Estimated by a model fitted to DFT

BeO [P63mc], vacancy-mediated chlorine diffusion, wurtzite, on O's site, paired with a vacancy of O, charge +1 by ML-HSE06 => kinetic barrier to long-range diffusion 4.97 eV
Si2N2O [Cmc21], complex of S in place of one O atom and a Na interstitial by estimated HSE06 => energy gain upon S_O(0) + Na_i(-1) → S_O–Na_i(-1) 0.97 eV